Properties predicted by machine learning for real and hypothetical materials:

Calculations on lithium barium iron nitride (LiBa₂Fe₂N₃) (C2/c, No. 15) with ML-HSE06 yield a high-frequency dielectric constant of 7.19.